# Properties predicted by machine learning for possibly hypothetical materials (not calculations)

[ML-r²SCAN+rVV10] amorphous Ge8Te87S5 (remark: a learned potential made the glass): elastic modulus = 19 GPa